Estimates, from a fitted model

Columns: ML-estimated linear thermal expansion coefficient [10⁻⁶/K]; ML-estimated modulus of compression [GPa]; ML-estimated Debye temperature θ_D [kelvin]
LuS$_{4}$SrZn: 11.6 57 276
Ca$_{2}$Ge$_{2}$MgO$_{7}$: 8.7 90 375
Br$_{7}$La$_{3}$Se: 21.9 33 179
F$_{6}$HfSn: 17.0 49 263
As$_{3}$In$_{4}$Sb: 4.8 56 233
BiLuO$_{3}$: 9.5 90 279
CeCoFeGa: 11.7 100 266
Fe$_{0.4}$Pd$_{0.6}$: 13.5 180 329
MnCrVO6: 7.4 90 488
O$_{3}$Tl$_{4}$: 17.6 28 128
GaNaO$_{6}$Zr$_{2}$: 8.7 150 539
Ta3Zn3C: 8.8 190 349
Ga$_{2}$GeSe$_{6}$Sr (R3): 11.4 38 218
CoI$_{3}$: 29.2 14 122
Mo$_{0.44}$Ti$_{0.56}$: 8.2 170 397
La$_{2}$Re$_{3}$Si$_{8}$V$_{5}$: 9.1 160 432
La$_{0.04}$Hf$_{0.96}$O$_{1.943}$: 6.7 190 459
HLuO$_{8}$W$_{2}$ (C2/c): 8.7 130 320
H$_{18}$C$_{12}$N$_{18}$: 33.5 10 304
PrS₁₆O₄₄: 23.1 15 259
Ir2LuSn (Fm-3m): 9.8 200 255
Al$_{2.01}$SiH$_{0.43}$O$_{4.12}$F$_{1.88}$: 7.7 150 793
GeHf$_{3}$LaO$_{12}$Ta: 4.3 180 413
Cl$_{8}$IO$_{2}$Sb: 30.0 11 142
GdPd$_{2}$Tl: 16.0 90 185
YCo3Ru3: 9.4 180 329
Pr$_{2}$Sb$_{0.15}$O$_{2.85}$: 12.0 130 347
Co0.88Zn0.12O: 12.9 180 488
Eu$_{3}$FeSe (Pm$\bar{3}$m): 21.0 32 168
As$_{3}$Ba$_{5}$FO$_{12}$: 14.8 69 323
MgB2O4: 6.7 170 909
Zn$_{0.95}$Cu$_{1.05}$: 20.1 120 292